Estimates for ideal, clean interfaces

{"formula": "rutile IrO2(100) on fcc Au(110)", "xc": "surrogate r2SCAN+rVV10", "work of separation [J/m²]": 1.4}
{"formula": "hexagonal Ti(10-11) on α2-Ti3Al(20-21)", "xc": "surrogate r2SCAN+rVV10", "work of separation [J/m²]": 4.7}
{"formula": "Cmcm HfTe5(010) on P-3m1 Li2CeP2(0001)", "xc": "surrogate r2SCAN+rVV10", "remark": "this method failed a lab check: work of separation", "work of separation [J/m²]": 0.3}
{"formula": "orthorhombic Co2Si(101) on hexagonal MoC(10-11)", "xc": "surrogate r2SCAN+rVV10", "work of separation [J/m²]": 4.8}
{"formula": "triclinic HfZrO4(001) [baddeleyite (001)] on rhombohedral BaSnF6(10-10)", "xc": "surrogate r2SCAN+rVV10", "work of separation [J/m²]": 1.3}
{"formula": "β′-TaRu(110) on bcc V(110)", "xc": "surrogate r2SCAN+rVV10", "work of separation [J/m²]": 5.1}
{"formula": "Rh(001)/NiGe(210) (MnP type) stack", "xc": "surrogate r2SCAN+rVV10", "remark": "this method has passed no lab check, and failed one on pairs that react", "work of separation [J/m²]": 3.8}
{"formula": "B27-TiB(210) on cubic RbCaF3(100)", "xc": "surrogate r2SCAN+rVV10", "remark": "this method failed a lab check: work of separation", "work of separation [J/m²]": 1.3}
{"formula": "cubic YH2(110) on bcc Nb(111)", "xc": "surrogate r2SCAN+rVV10", "work of separation [J/m²]": 2.2}
{"formula": "cubic RhSi(111) on body-centered tetragonal In(101)", "xc": "surrogate r2SCAN+rVV10", "work of separation [J/m²]": 2.5}
{"formula": "half-Heusler LiAlSi(110) on tetragonal ZrO2(100)", "xc": "surrogate r2SCAN+rVV10", "work of separation [J/m²]": 1.3}
{"formula": "R3c ZnSnO3(11-20) on Pnma LaGaO3(001)", "xc": "surrogate r2SCAN+rVV10", "work of separation [J/m²]": 2.9}
{"formula": "Pm-3m SrZrO3(100) on I-42d ZnGeAs2(100)", "xc": "surrogate r2SCAN+rVV10", "work of separation [J/m²]": 1.2}
{"formula": "orthorhombic NiSi(011) on orthorhombic Rb2Se3(110)", "xc": "surrogate r2SCAN+rVV10", "remark": "this method failed a lab check: work of separation", "work of separation [J/m²]": 0.7}
{"formula": "hexagonal Cr2AlC(0001) on tetragonal Ta5Si3(101)", "xc": "surrogate r2SCAN+rVV10", "work of separation [J/m²]": 5.2}
{"formula": "tetragonal FeNi(001) on tetragonal Mo5Si3(100)", "xc": "surrogate r2SCAN+rVV10", "work of separation [J/m²]": 5.1}